Machine-learning estimates, not calculations

With ML-predicted HSE06, we obtain for the Na_Hf-V_O pair in monoclinic HfO2 a reaction energy gain for Na_Hf(0) + v_O(+2) → Na_Hf–v_O(+2) of 1.06 eV. With ML-predicted HSE06, we obtain for interstitial Na next to interstitial Na in Si-I a binding energy of the complex formed via Na_i(+1) + Na_i(+1) → Na_i–Na_i(+2) of -0.36 eV. Calculations on nitrogen in place of one oxygen atom beside calcium replacing an indium atom in c-In2O3 with ML-estimated HSE06 yield a charge-conserving binding energy for Ca_In(-1) + N_O(0) → Ca_In–N_O(-1) of -0.11 eV. Calculations on a Be_i interstitial beside hafnium at a gallium site in wurtzite GaN (P63mc) with ML-HSE06 yield a binding energy (positive if they attract) (Hf_Ga(+1) + Be_i(+2) → Hf_Ga–Be_i(+3)) of -0.89 eV. Calculations on a nearest-neighbor pair of a Na_Ga substitution and a Mg atom occupying a Ga site in zinc-blende GaAs with estimated HSE06 yield a fixed-charge binding energy (q = -3) of -0.6 eV. With ML-predicted HSE06, we obtain for Hf replacing a Zr atom beside C on the Zr site in monoclinic ZrO2 a complex binding energy with E_F at mid-gap of 0.09 eV. With ML-HSE06, we obtain for substitutional O on the P sublattice beside an As atom occupying an In site in zinc-blende InP a complex binding energy for total charge 0 of 1.18 eV. Calculations on a complex of potassium replacing a gallium atom and zinc at a gallium site in β-Ga2O3 with estimated HSE06 yield a binding energy for K_Ga(+1) + Zn_Ga(0) → K_Ga–Zn_Ga(+1) of 0.87 eV. With ML-HSE06, we obtain for a single Sb atom replacing Ge in the first coordination shell of substitutional Be on the Ge site in rutile GeO2 (P42/mnm) a binding energy when E_F lies at mid-gap of 1.04 eV. With ML-estimated HSE06, we obtain for the Zr_Si-V_Si pair in orthorhombic Si2N2O a Fermi-level-dependent binding energy at mid-gap of 1.54 eV. With estimated HSE06, we obtain for an interstitial Cu atom paired with Be occupying one Ce site at nearest-neighbour distance in ceria (CeO2) an energy released by the reaction Be_Ce(-2) + Cu_i(0) → Be_Ce–Cu_i(-2) of 1.78 eV. Calculations on the As_Sn-Si_Sn complex in litharge-type SnO with ML-estimated HSE06 yield a pair binding energy (As_Sn(+1) + Si_Sn(0) → As_Sn–Si_Sn(+1)) of 0.15 eV. With surrogate HSE06, we obtain for a complex of the N_O substitutional defect and a single Re atom replacing Al at nearest-neighbour separation in theta-Al2O3 a binding energy evaluated at the conduction band's bottom of -0.46 eV. Calculations on the Ag_Ga-Zn_Ga pair in InGaZnO4 (P2/m) (an ordered alloy) with estimated HSE06 yield a complex binding energy for total charge -1 of 0.16 eV. With ML-HSE06, we obtain for Ca in place of one C atom next to a Ni_i interstitial in C (Fd-3m) a fixed-charge binding energy for Ca_C(-2) + Ni_i(0) → Ca_C–Ni_i(-2) of 1.84 eV. With estimated HSE06, we obtain for Ga on O's site next to interstitial H in alpha-quartz SiO2 (P3221) a binding energy (positive if they attract) (Ga_O(+3) + H_i(+1) → Ga_O–H_i(+4)) of -1.25 eV. With ML-estimated HSE06, we obtain for the B_Si-La_Si pair in β-Si3N4 a binding energy (positive if they attract) (Fermi level at the conduction band's bottom) of -0.06 eV. With ML-HSE06, we obtain for a single C atom replacing O directly beside one N atom in an interstitial position in wurtzite ZnO a binding energy of the pair in charge state +4 of 3.25 eV. With ML-hybrid DFT (HSE06), we obtain for a defect pair of As at the C position and vanadium at the Si position in 4H-SiC an Eb (neutral defects, energy released on pairing) of 2.37 eV. Calculations on Al on Zr's site next to Sb on Hf's site in HfZrO4 (Pc) (an ordered alloy) with ML-estimated HSE06 yield a binding energy (positive if they attract) (Al_Zr(-1) + Sb_Hf(-1) → Al_Zr–Sb_Hf(-2)) of 0.14 eV. With ML-predicted HSE06, we obtain for interstitial fluorine next to a Li_i interstitial in diamond-cubic Ge a E_B (neutral) of 1.3 eV. With ML-estimated HSE06, we obtain for Hf on Ca's site next to Ti on Ca's site in fluorite CaF2 an energy lowering upon pairing, Hf_Ca(0) + Ti_Ca(-1) → Hf_Ca–Ti_Ca(-1) of 0.71 eV. Calculations on Ca on Ga's site next to Na on In's site in In0.5Ga0.5As, with In and Ga in alternate (001) planes (the real alloy is mostly random) with estimated HSE06 yield a binding energy of the complex formed via Ca_Ga(-1) + Na_In(-1) → Ca_Ga–Na_In(-2) of -0.14 eV. Calculations on the Te-on-S substitution with a single P atom replacing S as its nearest neighbour in 2H-MoS2 (P63/mmc) with surrogate HSE06 yield a neutral binding energy of 0.17 eV.